Machine-learning estimates, not calculations

| crystal | space group | case | functional | remark | result |
|---|---|---|---|---|---|
| wurtzite ZnO | P63mc | Ga_Zn-Zn_i complex | ML-predicted HSE06 | - | E_B (neutral) -0.55 eV |
| diamond cubic Si | - | Sb_Si substitution paired with interstitial K | ML-predicted HSE06 | - | binding energy (positive if they attract) (Sb_Si(+1) + K_i(+1) + 2 e⁻ → Sb_Si–K_i(0)) -0.12 eV |
| wurtzite GaN | - | interstitial F next to interstitial Li | ML-HSE06 | - | fixed-charge binding energy for F_i(+1) + Li_i(+1) → F_i–Li_i(+2) 0.01 eV |
| HfO2 | - | W on interstitial sites carrying total charge 0, polar orthorhombic | ML-predicted r2SCAN | - | migration energy 2.17 eV |
| alpha-Al2O3 | - | Sn on Al's site next to Zr on Al's site | estimated HSE06 | shallow levels aren't counted | position of the +2/0 level above the VBM 4.81 eV |
| α-quartz SiO2 | - | interstitial F next to interstitial Na | estimated HSE06 | - | neutral complex dissociation energy 6.76 eV |
| WSe2 | - | Lu interstitial with charge +3, bulk 2H | surrogate HSE06 | - | migration barrier 1.52 eV |
| rock-salt MgO | - | Ti on Mg's site next to interstitial Cr | estimated HSE06 | - | binding energy of the neutral pair 0.85 eV |
| Ge | - | interstitial Hf atom carrying total charge +2, diamond-cubic | ML-r2SCAN | - | energy barrier for diffusion (excluding formation) 1.41 eV |
| 4H-SiC | P63mc | substitutional Sb on the Si site paired with substitutional Sr on the Si site at nearest-neighbour distance | estimated HSE06 | shallow levels aren't counted | ε(0/-1) − E_V 1.33 eV |
| Hf0.5Zr0.5O2 in hafnia's polar orthorhombic form, with Hf and Zr in alternate (001) planes | - | I on O's site next to Mn on Zr's site | ML-predicted HSE06 | - | binding energy (attraction positive) for I_O(+3) + Mn_Zr(+1) → I_O–Mn_Zr(+4) 1.03 eV |
| monoclinic ZrO2 | - | first-neighbour pair formed by In substituting for Zr and the Nb_Zr substitutional defect | surrogate HSE06 | - | binding energy in the neutral charge state 3.5 eV |